Approximate values from a learned model for real and hypothetical materials (not calculations):

ML-DFT (r2SCAN) predicts that Zr3Cu4Ge2 (#189) has an imaginary part of the interband dielectric function at 3 eV of 15.5.